Learned estimates of DFT results (not first-principles results):

Ca5P6O20 in P-1, no. 2
functional: ML-DFT-r2SCAN
cohesive energy per atom: 5.79 eV per atom

AlGa7As8 in F-43m
functional: ML-DFT-r2SCAN
ZPE: 34.9 meV atom⁻¹

Hf3Ta2Ga4C7 in P4/nbm, no. 125
functional: ML-DFT-r2SCAN
ħω of the lowest plasmon: 19.9 eV

KSrP3O9 in P-6c2
functional: ML-DFT-r2SCAN
effective mass of electrons along the crystallographic c axis: 0.51 m₀

Y3Si3Ag3Ir2Au6 in Pmmm, no. 47
functional: ML-DFT-r2SCAN
real part of the dielectric constant at a wavelength of 633 nm: -2.2

ScTa2NbC4 in P21/c
functional: ML-DFT-r2SCAN
interband imaginary permittivity ε″ at 1 eV: 14.6

Bi(0001) on La2SiO5(−101) (X1 oxyorthosilicate type)
functional: ML-r2SCAN+rVV10
equilibrium interfacial distance d0: 2.45 Å

BaAu2GaAl in C2/m, no. 12
functional: ML-DFT-r2SCAN
localized surface plasmon resonance quality factor −ε1/ε2 at 633 nm: 0.47

ZnPd2Al in R-3m, no. 166
functional: ML-DFT-r2SCAN
product of resistivity and electron mean free path along the most favourable axis: 7.6 ×10⁻¹⁶ Ω m²

La2Al3Zn2Ag6 in I422
functional: ML-DFT-r2SCAN
localized surface plasmon resonance quality factor −ε1/ε2 at 633 nm: 0.28

Ti3NbFe3Ge2O16 in P2_1, no. 4, at 300 K
functional: ML-DFT-r2SCAN
volumetric specific heat at constant volume: 2.92 MJ/(m³ K)

Ca3CeRu2O9 in P-1
functional: ML-DFT-r2SCAN
E(VB) − E(VB−1) in the spin channel of the valence-band maximum: 0.057 eV